Approximate values from a learned model for possibly hypothetical materials.

## Li2La2Sn3O10 in P63mc, #186
ML-r²SCAN results
electron polaron binding energy: 129 meV

## Pb4Zr3TiO12 in Cm, #8
ML-r²SCAN results
electron polaron binding energy: 161 meV

## SrCaAl2Ge2N6 in I-42d, #122
ML-r²SCAN results
electron polaron binding energy: 75 meV

## Y9BiO15 in Cm, #8
ML-r²SCAN results
electron polaron binding energy: 268 meV

## SiTe2Se6 in C2/m, #12
ML-r2SCAN+rVV10 and r2SCAN results
electron polaron binding energy: 12 meV

## ScNbO4 in P21/c, #14
ML-r²SCAN results
electron polaron binding energy: 223 meV

## Sr2In2SiO7 in P21
ML-r²SCAN results
electron polaron binding energy: 122 meV

## Li6AlBN4 in P42/mnm, #136
ML-r²SCAN results
electron polaron binding energy: 139 meV

## Li4Mg8In3GaSe16 in P2/m, #10
ML-r2SCAN+rVV10 and r2SCAN results
electron polaron binding energy: 40 meV

## CuNiO2 in R-3m
ML-r2SCAN+U results
electron polaron binding energy: 45 meV

## SrAsS3 in P21/c
ML-r2SCAN+rVV10 and r2SCAN results
electron polaron binding energy: 76 meV

## Bi2GeO5 in C2/c, #15
ML-r²SCAN results
electron polaron binding energy: 143 meV

## Rb2NaRh3F12 in R-3m, #166
ML-r²SCAN results
electron polaron binding energy: 246 meV

## Mg2CoH4 in Cmcm, #63
ML-r²SCAN results
electron polaron binding energy: 64 meV

## Sr4GaP2H9 in P21, #4
ML-r²SCAN results
electron polaron binding energy: 107 meV

## ordered MgTe0.8S0.2 in R3m, #160
ML-r2SCAN+rVV10 and r2SCAN results
electron polaron binding energy: 27 meV

## Ge2SnSe6 in C2/c, #15
ML-r2SCAN+rVV10 and r2SCAN results
electron polaron binding energy: 16 meV

## KCa2YTe4 in Cmmm, #65
ML-r2SCAN+rVV10 and r2SCAN results
electron polaron binding energy: 34 meV

## Sr3MgPdO6 in P21/c, #14
ML-r²SCAN results
electron polaron binding energy: 288 meV

## La3Gd5O12 in P1
ML-r²SCAN results
electron polaron binding energy: 141 meV

## alpha-Li3BN2
ML-r²SCAN results
electron polaron binding energy: 166 meV

## Na4Sr2P3Au3 in P21/c, #14
ML-r²SCAN results
electron polaron binding energy: 18 meV

## K3AsO4 in I-42m, #121
ML-r²SCAN results
electron polaron binding energy: 145 meV

## NdGeNbO6 in C2, #5
ML-r²SCAN results
electron polaron binding energy: 278 meV

## AgZn2AlS4 in I-42m, #121
ML-r²SCAN results
electron polaron binding energy: 23 meV

## BaAlGeH in P3m1, #156
ML-r²SCAN results
electron polaron binding energy: 14 meV

## Sr3Cu2O5 in Cm, #8
ML-r2SCAN+U results
electron polaron binding energy: 163 meV

## Rb4MgSc2B2F18 in Fmm2
ML-r²SCAN results
electron polaron binding energy: 427 meV

## CoO2 in R-3m
ML-r2SCAN+U+rVV10 and r2SCAN+U results
electron polaron binding energy: 43 meV

## SrNb2S4 in Pbcm
ML-r2SCAN+rVV10 and r2SCAN results
electron polaron binding energy: 9 meV

## Mg4Hg3Te2Se5 in Imm2, #44
ML-r2SCAN+rVV10 and r2SCAN results
electron polaron binding energy: 13 meV

## Y2Se2O in Cmcm, #63
ML-r²SCAN results
electron polaron binding energy: 60 meV